| compound | space group | case | method | remark | result |
|---|---|---|---|---|---|
| CsCdI3 | Pm-3m | (110) surface | ML-RPBE | - | RPBE-calculated adsorption energy E$_{ads}$ for CO -0.01 eV |
| cubic tungsten | Pm-3n, no. 223 | isolated Pt solute atom | ML-r²SCAN | - | ΔH$_{sol}$ (elemental solute reference) -0.06 eV |
| amorphous Hf75Si19Nb6 oxide | - | - | ML-r2SCAN+rVV10 | a learned potential made the glass | formation energy relative to the pure elements -3.51 eV per atom |
| Fm-3m Ag (110)/R3c BiAlO$_3$ (11-20) | - | - | ML-r2SCAN+rVV10 with HSE06 band edges | this method failed a lab check | Schottky barrier Φ$_n$ 0.87 eV |
| trigonal CaAs$_2$O$_6$ | P-31m, no. 162 | - | ML-r2SCAN, quasi-harmonic to first order | - | r²SCAN orientation-averaged coefficient of linear thermal expansion at 300 K 6.1 ppm/K |
| triclinic BaIn$_2$Te$_2$S$_2$ | P-1, no. 2 | - | ML-HSE | - | high-frequency dielectric constant ε$_∞$ 5.91 |
| monoclinic MgIn$_{10}$Se$_{10}$S$_6$ | Cm, no. 8 | - | ML-r²SCAN | - | high-frequency dielectric constant ε$_∞$ (r2SCAN) 6.76 |
| AgMg (110)/MoC (10−10) interface | - | - | ML-r2SCAN+rVV10 | this method failed a lab check | work of interfacial separation per unit area 2.68 J/m^2 |
| trigonal HfMg$_2$Sc$_4$SnO$_{12}$ | P-3m1, no. 164 | - | ML-r²SCAN | - | m$_h$ 2.34 m₀ |
| KLiPaS3 | Cmcm | - | ML-r²SCAN | - | m$_h$ 38 m₀ |
| tetragonal Tc$_2$TiO$_6$ | P4$_2$/mnm, no. 136 | neutral O vacancy defect (VO), O-rich | ML-r2SCAN+U | - | energy of formation 4.55 eV |
| I4/mcm Ba$_3$SiO$_5$ (112) with a Fd-3m ZrMo$_2$ (111) overlayer | - | - | ML-r2SCAN+rVV10 | this method failed a lab check | interface separation energy 1.62 J/m^2 |
| P2/c ScTaO$_4$ (010) with a Pm-3m HoHg (110) overlayer | - | - | ML-r2SCAN+rVV10 | this method failed a lab check | interface separation energy 1.67 J/m^2 |
| CsDySiS4 | P21 | - | ML-HSE06+D3 | 4f levels left out | estimated electronic band gap 3.88 eV |
| SnO$_2$-WO$_3$-Al$_2$O$_3$ glass (molar ratio 54.9:30.9:14.3) | - | - | ML-r²SCAN | a learned potential made the glass | static dielectric constant ε$_0$ 12.0 |
| Ge$_{34}$As$_{31}$S$_{23}$Se$_{12}$ glass | - | - | ML-r2SCAN+rVV10 | a learned potential made the glass | volumetric mass density 4.25 g/cc |